Output of a DFT surrogate:

trigonal Mg$_6$Ru$_3$PtSO$_{18}$ [P3, no. 143] / ML-PBEsol+U / max. shear d coefficient 12.3 pC/N
orthorhombic zinc beryllium sulfide ZnBeS$_2$ [Pmc2$_1$, no. 26] / ML-r2SCAN / max. shear d coefficient 1.08 pC/N